{"compound": "Nd10Er18Sn9Ir6Pt18", "space_group": "Cm", "method": "ML-DFT-r2SCAN", "universal anisotropy": 0.199}
{"compound": "MgTi4S8", "space_group": "F-43m", "method": "ML-r²SCAN+rVV10", "vibrational Helmholtz free energy at 50 K [meV atom⁻¹]": 44.3}
{"compound": "IrTa2O6", "space_group": "I4/mmm", "method": "ML-DFT-r2SCAN", "phonon band centre [cm⁻¹]": 359}
{"compound": "Yb2Zr4Sc2In3Pd2", "space_group": "I-42m", "method": "ML-DFT-r2SCAN", "imaginary part of the dielectric constant due to interband transitions at 1 eV": 37.2}